{"compound": "largely disordered Tl3Sc on Al2O3, interfacial oxygen 7 nm⁻²", "method": "ML-DFT-r2SCAN", "remark": "a learned potential made the glass", "ideal work of separation with unrelaxed surfaces [J/m^2]": 3.1}
{"compound": "Sc2Bi2MoO10", "space_group": "P1", "method": "ML-r2SCAN+rVV10", "compression modulus [GPa]": 120}
{"compound": "interface between CaBi2 and Si(110), with segregated Cl", "method": "ML-r2SCAN with HSE06 band edges", "remark": "this method failed a lab check", "electron barrier height [eV]": 0.7}
{"compound": "Be4HgS4Se", "space_group": "No. 160", "method": "ML-DFT-HSE06", "estimated VBM–CBM gap [eV]": 2.3}
{"compound": "Sn2PdF6", "space_group": "P6322", "method": "ML-DFT-HSE06", "optical dielectric constant": 3.3}
{"compound": "C16H17NO5S", "space_group": "P-1", "method": "ML-r2SCAN+rVV10", "CBM effective mass [mₑ]": 9}
{"compound": "Y3Rh2Ga3", "space_group": "Cmcm", "method": "ML-DFT-r2SCAN", "ω_p [eV]": 3.1}
{"compound": "ZnSe(111)A/Ag2BaS2(0001) heterojunction", "method": "ML-r2SCAN+rVV10 with HSE06 band edges", "valence-band edge of the film above that of the substrate [eV]": 0.5}
{"compound": "Sr2CuO3", "space_group": "P-1", "method": "ML-DFT-r2SCAN", "remark": "without LO-TO splitting", "top zone-centre optical mode [cm^-1]": 544}
{"compound": "thallium(I) chloride", "space_group": "No. 5", "method": "ML-r2SCAN+rVV10", "hole mass [mₑ]": 0.9}
{"compound": "InGa2S4", "space_group": "Fd-3m", "method": "ML-DFT-r2SCAN", "compression modulus [GPa]": 70}
{"compound": "amorphous Mg31.5Zn18.5O50", "method": "ML-r2SCAN+rVV10", "remark": "a learned potential made the glass", "elastic modulus [GPa]": 109}